Predictions of a model fitted to DFT for real and hypothetical materials

Calculations on lutetium titanate (Lu₂Ti₂O₇) (space group Fd-3m) with ML-r2SCAN0 (remark: without LO-TO splitting) yield a highest phonon wavenumber at q = 0 (without LO–TO splitting) of 833 1/cm.
Calculations on an a-Al₀.₈Zn₀.₂O₁.₄/single-layer MoSe₂ stack with ML-r2SCAN with hybrid band edges (remark: a learned potential made the glass; this method failed a lab check) yield a conduction band offset (CBO, the insulator minus the semiconductor) of 1.41 eV.
With ML-r2SCAN+rVV10, we obtain for a CaTiO₃ (100)/NaNO₃ (11-20) junction (remark: this method failed a lab check) a separation work of 0.78 J/m2.
Calculations on an amorphous SiO₂/HfO₂ gate stack with 50% Lu–50% Zr oxide dipole layer with ML-r²SCAN (remark: a learned potential made the glass; this method failed a lab check; the HfO2 is largely crystalline) yield a gate threshold voltage shift of -0.143 V.
Calculations on substitutional Pr on the Sr site in SrCuScSe₂S (space group Cmcm) with ML-DD-RSH-CAM (remark: further charges may be stable; 4f levels left out) yield a transition level ε(+1/0) measured from the VBM of 1.91 eV.
With ML-HSE06 with spin–orbit coupling, we obtain for the Ga₀.₁₈₇₅Al₀.₈₁₂₅Sb/Al₀.₈₇₅In₀.₁₂₅Sb interface, strained to InAs₀.₆₈₇₅Sb₀.₃₁₂₅ (110) (remark: this method failed a lab check) a hole barrier from the first layer into the second layer of 0.04 eV.
With ML-r2SCAN+rVV10 with HSE06 band edges, we obtain for Au (111) on top of BaF₂ (110), coincidence cell 3 (remark: this method failed a lab check) a Schottky barrier to the conduction band of 4.75 eV.
Calculations on Ba₂ReBPPt₇ (space group R-3m) with ML-r²SCAN yield a plasma frequency of 2.90 eV.
Calculations on TiN (001) on LaAlO₃ (11−20) with ML-r2SCAN+rVV10 with HSE06 band edges yield a Schottky barrier to the conduction band of 0.80 eV.
Calculations on Ca₂TiO₄ (space group P-1) with ML-r2SCAN, quasi-harmonic to first order yield a direction-averaged linear expansion coefficient αL(300 K) computed with the r2SCAN functional of 9.4 10⁻⁶/K.
With ML-r²SCAN, we obtain for TbFe2GaC (space group C2/c) (remark: 4f levels left out) an estimated band gap of 0.00 eV.
Calculations on Ba₄SnTe₅ (space group I4) with ML-r2SCAN+rVV10 yield an electron effective mass m* of 0.39 m_0.
Calculations on C14H10CuN6O4 (space group Cc) with ML-r²SCAN yield a formation enthalpy of -0.09 eV per atom.
Calculations on amorphous Te26Ga17Se57 with ML-r2SCAN+D3 (remark: a learned potential made the glass) yield a formation energy per atom (ΔEf) of -0.21 eV per atom.
With ML-r²SCAN, we obtain for amorphous Si₁₄.₃Al₁₁.₄Ta₁₁O₄₃N₂₀.₂ (remark: a learned potential made the glass) a static relative permittivity of 10.5.
With ML-r²SCAN, we obtain for the NiSn₂As₂(21-31) surface (space group R-3m) an E_vac − EF of 4.45 eV.
With ML-r2SCAN+rVV10, we obtain for La(111) on Ti-ended Ti2GaC(0001) (211 MAX structure) (remark: this method failed a lab check) an ideal work of separation (W_sep) of 2.88 J/m2.
Calculations on P4/nmm LaCuOSe(102) on Immm LiC(011) with ML-r2SCAN+rVV10 (remark: this method failed a lab check) yield a separation work of 0.74 J/m2.
Calculations on O on As's site in CsMn4AsTe3 (space group Amm2) (in the growth that favours it most) with ML-r2SCAN+rVV10 with HSE06 band edges (remark: further charges may be stable) yield a ΔHf (EF = E_VBM + Eg/2) of 1.98 eV.
Calculations on the Ir₂HfAl(110) surface (space group Fm-3m) with an ML model of the study of adsorption in HSE06+D4 (starting from r2SCAN+rVV10's structures) yield a ΔE_H* (HSE06+D4) of -0.93 eV.
Calculations on P63/m PrBr3(10-11) on P63mc GaN(0001)A, fit 2 with ML-r2SCAN+rVV10 with HSE06 band edges (remark: 4f levels left out) yield a hole barrier from the film into the substrate of 0.12 eV.
With ML-HSE06, we obtain for Rb₇Mg₈Sc₈AgI₄₈ (space group P-1) an estimated band gap of 2.98 eV.
With ML-r²SCAN, we obtain for SrMnNiP₂ (space group I-4m2) an estimated band gap of 0.00 eV.
With ML-r²SCAN, we obtain for Cu₂ZnGeTe₄ (space group Pmn2₁) (absolute temperature 300 K) a lattice contribution to thermal conductivity in the isotopically pure limit of 8.0 W/(m·K).